## tetragonal ordered Hf₂Al₀.₅Ga₀.₅SbPt₂ (space group I-42d, tetragonal)
ML-HSE06 hybrid DFT results
predicted band gap: 1.32 eV

## monoclinic Ca₂Zr₃O₈ (space group C2/m, monoclinic)
ML-HSE06 hybrid DFT results
predicted band gap: 5.51 eV

## orthorhombic Tl₄BaSe₇ (space group Pnma, orthorhombic)
ML-HSE06 hybrid DFT results
predicted band gap: 0.83 eV

## triclinic K₂Mo₄O₁₃
ML-HSE06 hybrid DFT results
predicted band gap: 4.11 eV

## MgSn5Te6 (space group C2/m)
ML-HSE06 hybrid DFT results
predicted band gap: 0.22 eV

## Zn2Sc2O5 (space group Pc)
ML-HSE06 hybrid DFT results
predicted band gap: 4.07 eV

## triclinic ordered Ca₂Zn₀.₈₇₅Mg₀.₁₂₅P₂ (space group P1, triclinic)
ML-GW (G0W0@r²SCAN) results
predicted band gap: 1.92 eV

## orthorhombic K₂GeZrS₄ (space group Fddd, orthorhombic)
ML-HSE06 hybrid DFT results
predicted band gap: 1.72 eV

## monoclinic C₈H₈N₂O₄S₂ (space group P2₁/c, monoclinic)
ML-DD-r²SCANH with spin-orbit coupling results
predicted band gap: 5.05 eV

## orthorhombic CdAl₁₀O₁₆ (space group Pnma, orthorhombic)
ML-HSE06 hybrid DFT results
predicted band gap: 5.45 eV

## monoclinic IrCr₂O₇ (space group C2/c, monoclinic)
ML-HSE06+D3 results
predicted band gap: 0.44 eV

## Ca2Ge2B2O9 (space group P-1)
ML-DD-RSH-CAM results
predicted band gap: 8.23 eV